Calculated results with some random noise added

| Formula | Case | Functional | Migration enthalpy (along [0 0 1]) [eV] |
|---|---|---|---|
| polar orthorhombic HfO2 | interstitial S atom carrying total charge +2 | approximate r2SCAN | 1.5 |